Estimated by a model fitted to DFT

Within ML-HSE06, a complex of lanthanum in place of one hafnium atom and a nitrogen interstitial in monoclinic HfO2 is found to have a complex binding energy, La_Hf(0) + N_i(+3) → La_Hf–N_i(+3) of 0.79 eV.